Estimated by a model fitted to DFT

{"compound": "P2/c GdTaO4(010)/P-3m1 La2O3(0001)", "method": "ML-estimated r2SCAN+rVV10", "work per unit area to separate the interface into two free surfaces [J m-2]": 1.36}
{"compound": "Fm-3m Al(100)/R-3m KLaTe2(0001)", "method": "ML-estimated r2SCAN+rVV10", "remark": "this method failed a lab check: work of separation", "work per unit area to separate the interface into two free surfaces [J m-2]": 0.23}